| formula | space group | system | method | remark | result |
|---|---|---|---|---|---|
| InAlP (In fraction 0.8125)/Al$_{0.75}$Ga$_{0.25}$As$_{0.1875}$Sb$_{0.8125}$ (substrate: InP(110)) | - | - | ML-HSE06+SOC | this method failed a lab check | conduction band lineup (Al$_{0.75}$Ga$_{0.25}$As$_{0.1875}$Sb$_{0.8125}$ measured from In$_{0.8125}$Al$_{0.1875}$P) 0.35 eV |
| CoSi$_{2}$ (110)–ML GaTe interface | - | - | ML-r2SCAN+rVV10 with HSE06 band edges | this method failed a lab check | Schottky barrier height for electrons 0.64 eV |
| RbHf$_{2}$TaN$_{4}$ | P6$_{3}$mc | (11-20) facet | ML-r²SCAN | - | electron work function 2.48 eV |
| Na$_{5}$TlSn$_{3}$ | P2$_{1}$/c | - | ML-r²SCAN | - | m$_{h}$ 0.52 m_0 |
| amorphous Sn$_{19}$Te$_{14}$Se$_{67}$ | - | - | ML-r²SCAN | a learned potential made the glass | total dielectric constant (electronic + ionic) 14.8 |
| Zr$_{12}$BC$_{6}$N$_{5}$ | P-3m1 | - | ML-r²SCAN | - | plasma frequency ω$_{p}$ 4.06 eV |
| Sc$_{5}$AlPd$_{6}$ | Cmmm | - | ML-r²SCAN | - | K$_{0}$ 126 GPa |
| amorphous 67.5ZrO$_{2}$-20.5Sc$_{2}$O$_{3}$-6.6Ta$_{2}$O$_{5}$-5.3Al$_{2}$O$_{3}$ (mol%) | - | - | ML-r2SCAN with HSE06's shift | a learned potential made the glass; this method failed a lab check | estimated optical gap E$_{opt}$ from Tauc extrapolation 5.07 eV |
| AlZn2Ga3Ir3Rh3 | Cm | (010) surface | ML-r²SCAN | - | electron work function 4.90 eV |
| Sr$_{2}$PO$_{3}$N | Pnma | interstitial hydrogen (H$_{i}$), in the growth environment that most promotes this defect | ML-r2SCAN with HSE06 band edges | further charges may be stable | E$_{form}$ (E$_{F}$ at midgap) 1.48 eV |
| SrPd$_{4}$As | P6/mmm | - | ML-r²SCAN | - | plasma frequency ω$_{p}$ 3.95 eV |
| hexagonal Nb$_{2}$AlC (0001) on top of tetragonal Ag$_{2}$ZnSnS$_{4}$ (001) | - | - | ML-r2SCAN+rVV10 with HSE06 band edges | this method failed a lab check | Schottky barrier height for electrons 0.48 eV |
| Y$_{5}$AgAl$_{2}$ | I4/mcm | (3 3 2) facet | ML-r²SCAN | - | electron work function 3.33 eV |
| RaCdPH | C2/m | - | ML-r²SCAN | - | effective mass of electrons 0.32 m_0 |
| trigonal ZrS$_{2}$ (0001)/cubic GaAs (110) heterojunction | - | - | ML-r2SCAN+rVV10 with HSE06 band edges | - | valence band lineup (ZrS$_{2}$ measured from GaAs) -1.35 eV |
| CoZnGe | P4/nmm | (0 0 1) facet | ML-r²SCAN | - | surface energy 0.92 J m-2 |
| TiBr$_{2}$F | Immm | - | ML-r2SCAN+U+rVV10 | - | effective mass of electrons 2.11 m_0 |
| SiGe (Ge fraction 0.3125)/In$_{0.5}$Al$_{0.5}$As$_{0.5}$P$_{0.5}$ (substrate: Cd$_{0.4375}$Mg$_{0.5625}$S$_{0.9375}$Se$_{0.0625}$(110)) | - | - | ML-HSE06+SOC | this method failed a lab check | valence band lineup (Si$_{0.6875}$Ge$_{0.3125}$ measured from In$_{0.5}$Al$_{0.5}$As$_{0.5}$P$_{0.5}$) 0.65 eV |
| rhombohedral samarium oxyfluoride | - | - | ML-r²SCAN | - | optical permittivity ε$_{opt}$ 3.36 |
| amorphous Al60Hf40 oxynitride with 19% N | - | - | ML-r2SCAN+rVV10 | a learned potential made the glass | density (d) 6.27 g/cm³ |
| La$_{7}$Y$_{6}$Co$_{7}$Ge$_{8}$ | C2/m | - | ML-r²SCAN | - | heat of formation -0.59 eV per atom |
| Lu(OH)2Cl | Pnma | (101) surface | ML-r²SCAN | - | ionization potential 6.95 eV |
| Al$_{2}$Ga$_{3}$Ag$_{3}$Ir$_{8}$ | P-6m2 | (0001) facet | ML-r²SCAN | - | surface energy 1.21 J m-2 |
| yttrium pyrogermanate | Fd-3m | T = 300 K | ML-r²SCAN | - | phonon thermal conductivity of the isotopically pure crystal 7.5 W/(m·K) |